Compound, Space group, Method, Bulk modulus B_0 [GPa]
Ga2Mn2Mo5Si4, Pbcm, ML-r²SCAN, 192
La4S2Tl, Cmcm, ML-r²SCAN, 60